These calculated values have been blurred a little, so none is exact.

Q: What is the approximate r2SCAN+rVV10 with HSE06 band edges p-type SBH for a Pd(100) contact to NiO(100) (remark: this method failed a lab check: a barrier's change between two metals on one substrate)? A: 1.59 eV.
For the impurity energy in bulk germanium relative to bulk silicon of the Ge/Si(110) heterojunction with C on an interfacial Ge or Si site (1.59×10¹⁴/cm²), approximate DFT (r2SCAN) yields about 0.22 eV.
Estimated interface segregation energy E_seg with respect to bulk Ge for Al_Ge or Al_Si at the Ge/Si₀.₂₅Ge₀.₇₅(001) heterointerface (0.79×10¹⁴/cm²) (remark: the alloy is an ordered stand-in) (approximate DFT (r2SCAN)): about 0.01 eV.
Applied to a PtS₂/MoS₂ heterobilayer, approximate r2SCAN+rVV10 with HSE06 band edges gives the conduction band step from MoS₂ to PtS₂ as about 0.01 eV.
System: the arsenic dopant replacing silicon at site 4 of atomic plane 4 (coordinated by 4 Si) at the interface between silicon and amorphous Ti₀.₅₀Si₀.₅₀, sample 15; functional: approximate r2SCAN (Ansatz, on VASP's structure); segregation energy relative to the bulk: -0.53 eV.
The approximate r2SCAN+rVV10 with HSE06 band edges data give the conduction band step from Li₂Te to NdCuS₂ for P21/c NdCuS2(001) on Fm-3m Li2Te(110) (remark: 4f levels left out) as about -0.54 eV.
Question: For the interface of Ge on Si(111), what is the conduction band step from Si to Ge in approximate DFT (r2SCAN)? Answer: about 0.3 eV.
Applied to the Ge/Si(111) heterojunction with Sb on an interfacial Ge or Si site (1.95×10¹⁴/cm²), approximate DFT (r2SCAN) gives the interface segregation energy E_seg with respect to bulk Ge as -0.2 eV.
